Surrogate-model predictions

Crystal & Case & Method & Remark & -4/-5 charge-state transition energy above the VBM [eV] \\
\hline
monoclinic ZrO2 & Ba on the Zr sublattice directly beside Cu at a site normally held by Zr & ML-HSE06 & shallow levels aren't counted & 3.58 \\